ML estimates (not first-principles results):

[ML-DFT (r2SCAN)] amorphous Zn47Y45Zr8 oxide (remark: a learned potential made the glass): static dielectric constant = 17
[ML-DFT (r2SCAN)] RbLi6SbO6 (I422): electronic dielectric constant = 3.0
[ML-r²SCAN+rVV10 with HSE06 band edges] rhombohedral In2STe (R3m), native S interstitial, in the growth that favours it most (remark: further charges may be stable): energy of defect formation with the Fermi level at the gap centre = 1.3 eV
[ML-DFT (r2SCAN)] PtSn/Si (100): interfacial energy = 0.4 J/m²
[ML-r²SCAN with hybrid band edges] 4H-SiC channel with a Ti0.9Sr0.1O1.9 dielectric (remark: a learned potential made the glass; this method failed a lab check): conduction band discontinuity (Ti0.9Sr0.1O1.9 relative to 4H-SiC) = -0.4 eV
[ML-r²SCAN+U] trigonal cesium scandium double molybdate (P-3): shear modulus = 16 GPa
[ML-DFT (r2SCAN)] hexagonal Ge9N10S3 (P63): compression modulus = 106 GPa
[ML-hybrid DFT (HSE06)] triclinic P2H19C24BrCl2O7 (P-1): predicted band gap Eg = 4.2 eV
[ML-DFT (r2SCAN)] Lu2CoSn2 (C2/m): formation enthalpy = -0.5 eV/atom
[ML-DFT (r2SCAN)] monoclinic CdF7PdRb3 (C2), (130) surface: ionization energy = 4.9 eV
[ML-DFT (r2SCAN)] Ag2ScAsSe4 (Imma): lattice contribution to the thermal conductivity at 300 K (directional average, single isotope per element, r2SCAN + BTE) = 0.9 W/(m·K)
[ML-r²SCAN+rVV10 with HSE06 band edges] Cu(001) on BAs(110) (zinc blende structure): Schottky barrier to the conduction band = 1.5 eV